These calculated values have been blurred a little, so none is exact.

For Mg_Al-Zr_Al in 2H-aluminum nitride, the binding energy (positive if they attract) (Mg_Al(0) + Zr_Al(+1) → Mg_Al–Zr_Al(+1)) expected from approximate HSE06 hybrid DFT is about 0.6 eV.
For Hf on Al's site next to N on O's site in rhombohedral LaAlO3 (R-3c) (remark: Hf_Al–N_O(+5) is lower with its parts further apart; Hf_Al–N_O(+5) may not be converged), we find the approximate PBE0 binding energy (positive if they attract) (Hf_Al(+1) + N_O(+4) → Hf_Al–N_O(+5)) to be about -0.9 eV.
As for gallium diffusing interstitially in aluminum nitride (No. 186, wurtzite, q=+3), the upper bound on the migration barrier (in all three dimensions) with approximate r2SCAN meta-GGA comes out at 2.25 eV.
Here the upper bound on the migration barrier (in all three dimensions) for gold diffusing interstitially in alumina (No. 12, θ-phase, q=+1) is given by approximate r2SCAN meta-GGA as about 2.86 eV.
With exchange and correlation described by approximate r2SCAN meta-GGA, the upper bound on the migration barrier (in all three dimensions) for tungsten diffusing interstitially in yttrium fluoride (No. 62, orthorhombic, q=+2, unpaired electrons: 2) is 2.21 eV.
What does approximate r²SCAN+rVV10 with HSE06 band edges give for the electron barrier from the lower sheet into the upper of YOBr/WSeTe bilayer? about 0.7 eV.
Turning to N_Ge or N_Si at the Ge/Si0.25Ge0.75(001) heterointerface (1.59 × 10¹⁴ atoms per square centimeter) (remark: another sort of site lies lower; the alloy is an ordered stand-in), the approximate r2SCAN meta-GGA energy relative to the main interface site (in place of Ge, in the sixth atomic layer of Si0.25Ge0.75) amounts to 0.07 eV.
Within the approximate HSE06 hybrid DFT approximation, the binding energy (positive if they attract) (between neutral defects) for N_O-Sc_Zr in m-zirconia (remark: N_O–Sc_Zr(0) is lower with its parts further apart) takes the value about 1.98 eV.
Note on vacancy-mediated boron diffusion on the gallium sublattice in gallium phosphide (No. 216, zinc-blende, q=-3) (remark: The lowest form's or the saddle's largest moves, in the smaller cell and then in HSE06, add up to over 0.8 Å, so HSE06's value is less sure): top of the highest hop in which the guest moves with approximate HSE06 hybrid DFT is about 3.5 eV.
We consider Pd with Mo in solid solution (500 K), for which the approximate r2SCAN meta-GGA free energy of segregation to grain boundaries is -0.1 eV.
Approximate HSE06 hybrid DFT puts the migration barrier (within the (0 0 1) plane) for Sn migration by the vacancy mechanism in YOF (R-3m, rhombohedral, on Y's site, paired with a vacancy of Y, charge -2) at 2.9 eV.
Our approximate r²SCAN (Ansatz, on a learned potential's structure, mesh ang: 32) estimate of the segregation energy per defect for a (10-14) GB in Ru with C occupying interstitial sites 1 and 2 and S substituting for Ru at the compressed site is -1.38 eV.
